Output of a DFT surrogate for known or invented materials (not calculations)

According to ML-DFT-r2SCAN, Cs2CuGaH6 [Cc] has a me*[001] of 0.79 m₀.
According to ML-DFT-r2SCAN, YBi₃O₆ [R-3] has a me*[001] of 1.21 m₀.
At the ML-DFT-r2SCAN level, LaThSbSiO₄ [Pbcm] shows a me*[001] of 1.19 m₀.
At the ML-DFT-r2SCAN level, Rb₂InScO₄ [I-4] shows a me*[001] of 0.52 m₀.
According to ML-r2SCAN+rVV10, K₂BiCl₅ [Pnma] has a me*[001] of 3.7 m₀.
According to ML-DFT-r2SCAN, Rb₅La₃Sm₂O₁₀ [P4₂/m] has a me*[001] of 0.67 m₀.
At the ML-DFT-r2SCAN level, SbCd2InS4 [I-42m] shows a me*[001] of 0.46 m₀.
According to ML-r2SCAN+U, K4PdF6 [R-3c] has a me*[001] of 25.3 m₀.